Surrogate-model predictions

compound	symmetry	system	method	remark	result
α-quartz SiO2	-	lithium atom occupying a silicon site next to a Na_i interstitial	ML-HSE06	shallow levels aren't counted	transition level above valence band (+1/0) 1.15 eV
monoclinic HfO2	P21/c	interstitial C next to interstitial H	surrogate HSE06	shallow levels aren't counted	ε(+1/-1) above the valence band maximum 3.12 eV